YFeIrGe2 (No. 119) by ML-DFT (r2SCAN) → ω_p,max 2.52 eV
Pt5In2Bi6 (No. 55) by ML-r2SCAN+rVV10 → ω_p,max 4.09 eV
Pd2InSn (No. 59) by ML-DFT (r2SCAN) → ω_p,max 7.43 eV
ZnIn6Ga3 (No. 14) by ML-DFT (r2SCAN) → ω_p,max 6.08 eV
Sr3Ta4Si4 (No. 71) by ML-DFT (r2SCAN) → ω_p,max 3.46 eV
ordered Sr0.5Ca1.5Y3Rh2 (No. 12) by ML-DFT (r2SCAN) → ω_p,max 2.34 eV
Ni2Au4Bi3 (No. 12) by ML-DFT (r2SCAN) → ω_p,max 4.97 eV
Y2MoAl3 (R-3m) by ML-DFT (r2SCAN) → ω_p,max 3.62 eV
Mg2Ni4AlGe3 (No. 115) by ML-DFT (r2SCAN) → ω_p,max 5.37 eV
Y2PdCu3Ga4 (No. 115) by ML-DFT (r2SCAN) → ω_p,max 5.92 eV
SrNiPtGa5 (No. 44) by ML-DFT (r2SCAN) → ω_p,max 5.46 eV
Sc4Cr4Pd2C3S2N (No. 123) by ML-DFT (r2SCAN) → ω_p,max 2.77 eV
Sr3Ag2Sn4 (No. 112) by ML-DFT (r2SCAN) → ω_p,max 3.49 eV
Ca4CrV3O12 (No. 2) by ML-DFT (r2SCAN) → ω_p,max 1.30 eV
Y2Ir4InSi3 (No. 115) by ML-DFT (r2SCAN) → ω_p,max 4.31 eV
CuAg3In (No. 2) by ML-DFT (r2SCAN) → ω_p,max 7.45 eV